Estimated by a model fitted to DFT

{"compound": "cubic HfW₂(111) on top of cubic ZrO₂(111)", "method": "surrogate r2SCAN+rVV10", "remark": "this method failed a lab check: work of separation", "work of separation (WoS) [J m-2]": 2.36}
{"compound": "Fd-3m ZrMo2(111) on P63/mmc BN(0001)", "method": "surrogate r2SCAN+rVV10", "remark": "this method failed a lab check: work of separation", "work of separation (WoS) [J m-2]": 0.85}
{"compound": "orthorhombic Cu₂GeTe₃(010) on top of cubic RbBr(110)", "method": "surrogate r2SCAN+rVV10", "remark": "this method failed a lab check: work of separation", "work of separation (WoS) [J m-2]": 0.22}
{"compound": "hexagonal YGa₂(0001) on top of tetragonal MgF₂(110)", "method": "surrogate r2SCAN+rVV10", "remark": "this method failed a lab check: work of separation", "work of separation (WoS) [J m-2]": 0.86}